Estimated by a model fitted to DFT

| compound | case | theory | E_b (positive = bound) for Si_Al (q = +1) + Li_i (q = +1) ⇌ (Si_Al-Li_i) (q = +2) [eV] |
|---|---|---|---|
| α-Al2O3 | lithium in an interstitial position adjacent to a silicon substitutional on aluminum | surrogate HSE | -0.36 |